# Neural-network predictions for known or invented materials (not simulated directly)

compound & space group & system & method & result \\
\hline
Tl₁₃Ge₈As₃S₃O₉ & #121 & - & ML-r2SCAN+rVV10 & mean lattice thermal conductivity with one isotope of each element at 300 K by the Boltzmann equation in r2SCAN 0.44 W/(m K) \\
pentacalcium trialuminate (Ca₅Al₆O₁₄) & #14 & - & ML-r2SCAN & mean lattice thermal conductivity with one isotope of each element at 300 K by the Boltzmann equation in r2SCAN 2.54 W/(m K) \\
CdGaSbTe & #160 & temperature: 300 & ML-r2SCAN & mean lattice thermal conductivity with one isotope of each element at 300 K by the Boltzmann equation in r2SCAN 7.4 W/(m K) \\
Sr₃Ta₆Si₄O₂₆ & #189 & T/K = 300 & ML-r2SCAN & isotopically pure lattice thermal conductivity 1.68 W/(m K) \\
Al₃TlP₄O₁₆ & #63 & T/K = 300 & ML-r2SCAN & isotopically pure lattice thermal conductivity 5.8 W/(m K) \\
Ra₂Sn & #62 & temperature: 300 & ML-r2SCAN & mean lattice thermal conductivity with one isotope of each element at 300 K by the Boltzmann equation in r2SCAN 0.63 W/(m K) \\
RbK₃Te₄ & #25 & T/K = 300 & ML-r2SCAN+rVV10 & isotopically pure lattice thermal conductivity 0.59 W/(m K) \\
Nb2CdIn4Co2Sb2Te4 & P-4m2 & - & ML-r2SCAN & mean lattice thermal conductivity with one isotope of each element at 300 K by the Boltzmann equation in r2SCAN 4.0 W/(m K) \\